| Compound | Theory | Grain boundary segregation free energy [eV] |
|---|---|---|
| cobalt containing dissolved gallium at 700 kelvin | ML-r2SCAN | -0.20 |
| gold containing dissolved ruthenium at 550 kelvin | ML-r2SCAN | -0.10 |
| Ba in Pt at 500 K | ML-r2SCAN | -1.99 |
| cobalt containing dissolved zirconium at 750 kelvin | ML-r2SCAN | -0.98 |
| gold containing dissolved hydrogen at 550 kelvin | ML-r2SCAN | -0.14 |
| N in Cu at 700 K | ML-r2SCAN | -0.59 |
| copper containing dissolved sulfur at 750 kelvin | ML-r2SCAN | -0.95 |
| tungsten containing dissolved bismuth at 750 kelvin | ML-r2SCAN | -2.32 |